Formula  Symmetry  System  Theory  Remark  Result
Ac2CuAg3O5  I4/mmm  neutral Cu vacancy, Cu-rich  ML-DFT (r2SCAN)  -  E_form 1.29 eV
Al4KLi3Se6  #12  -  ML-r2SCAN+rVV10  -  formation energy per atom -1.12 eV/atom
In0.125Al0.4375Ga0.4375N/GaN heterojunction, (10−10) orientation, at the in-plane lattice constant of GaN  -  -  ML-HSE06+SOC  this method failed a lab check  ΔEv (first layer relative to the second layer) -0.17 eV
AlBa2Ga4Pd3  #156  -  ML-DFT (r2SCAN)  -  bulk elastic modulus 64 GPa